Estimated by a model fitted to DFT

- Fm-3m K2Pt(110)/I-42d CuGaS2(110) interface: estimated r2SCAN+rVV10 work of separation 1.09 J/m²
- Cmcm HfGe2(010)/P-6m2 NbN(10-12) interface: estimated r2SCAN+rVV10 work of separation 3.58 J/m²
- Pb(111)/rutile-structured RuO2(101) stack: estimated r2SCAN+rVV10 (remark: this method has passed no lab check, and failed one on pairs that react) work of separation 1.1 J/m²
- R-3m MoB2(01-12)/F-43m ZnTe(110) interface: estimated r2SCAN+rVV10 (remark: this method failed a lab check: work of separation) work of separation 1.2 J/m²
- P6_3/mmc Tc(0001)/P4_132 Mo3Al2C(100) interface: estimated r2SCAN+rVV10 work of separation 4.52 J/m²
- I-42d CdSnP2(110) on R-3m KLuS2(10-14): estimated r2SCAN+rVV10 work of separation 0.58 J/m²
- P6_3/mmc WS2(0001)/Pnnm CaCl2(010) interface: estimated r2SCAN+rVV10 work of separation 0.15 J/m²
- P6/mmm YbSi2(11-20)/Pm-3m Mg3NF3(100) interface: estimated r2SCAN+rVV10 (remark: this method failed a lab check: work of separation) work of separation 0.78 J/m²
- Fm-3m Pb(111)/R-3m Sb(0001) interface: estimated r2SCAN+rVV10 work of separation 0.54 J/m²
- Ir(111)/tungsten carbide-structured MoC(10−10) stack: estimated r2SCAN+rVV10 (remark: this method has passed no lab check, and failed one on pairs that react) work of separation 4.76 J/m²
- TiN(001)/orthorhombic perovskite-structured LaInO3(100) stack: estimated r2SCAN+rVV10 (remark: this method failed a lab check: a work of adhesion's change between two substrates) work of separation 1.95 J/m²
- Fddd Sc2S3(001)/F-43m AgI(110) interface: estimated r2SCAN+rVV10 work of separation 0.52 J/m²